Estimates, from a fitted model

Columns: ML-estimated Debye temperature [kelvin]; ML-estimated volume per atom [Å³ per atom]; ML-estimated highest Γ-point phonon frequency [cm⁻¹]; ML-estimated energy of formation [eV/atom]
Yb₃Cu₂Ni₄Pb₂ | 208, 17.26, 247, -0.36
Mn2Sb7Os2 | 256, 22.0, 238, -0.14
Lu0.92Er0.08Ni4Sn | 308, 14.24, 286, -0.44
HfRuSi₀.₈Al₀.₂ | 364, 15.68, 434, -0.9
Mg₆Ta₂NiGe₃O₁₈ | 561, 10.97, 886, -2.7
BaMn0.4Zn0.6B2O5 | 362, 12.35, 1418, -2.7
Al₂Cu₃Si₃O₁₂ (No. 230) | 710, 9.44, 1021, -2.6
Mg₂VAs₅ | 299, 19.17, 334, -0.44
Pr₃Ag₃.₉₆Sn₄O₀.₀₄ | 244, 24.0, 185, -0.58
AgCd2 | 200, 20.0, 137, -0.06
Zr₅.₂₅Hf₀.₇₅FeSb₂ | 305, 21.1, 242, -0.64
Mg₃Ge | 386, 20.6, 282, -0.22
YSb₁₂Os₄ (No. 204) | 273, 23.3, 226, -0.23
Mo₄Ga₂₀.₃S₀.₇ | 274, 17.93, 336, -0.18
TiRu4As12 | 379, 17.31, 328, -0.40
P63/mmc Hf3O7 | 470, 11.49, 781, -3.8
CaPtSe | 226, 21.4, 206, -1.3
CsIn₅Se₈ | 164, 30.2, 251, -0.77
Zn2Sn | 250, 20.9, 158, -0.01
Bi₀.₅Sb₀.₅ | 154, 33.1, 117, -0.03
BaCd5O6 | 321, 14.32, 467, -1.6
Cmmm CdIr3O6 | 336, 11.53, 701, -0.9
SrFe₃As₃O₁₂ | 425, 12.88, 932, -1.8
Sc2Ti2Si2GeIr | 429, 16.35, 416, -1.0